Surrogate-model predictions

1. Pm-3m CuAu3(110) on Pm-3m ScAl3(100): ML-r2SCAN+rVV10 work of separation 3.24 J/m2
2. cubic Nb3Sn(110) on fluorite-type PtIn2(110): ML-r2SCAN+rVV10 work of separation 3.25 J/m2
3. Pna21 CdP2(110) on F-43m ZnS(110): ML-r2SCAN+rVV10 work of separation 0.55 J/m2
4. cubic RuGe(110) on sulvanite-type Cu3TaTe4(110): ML-r2SCAN+rVV10 work of separation 1.15 J/m2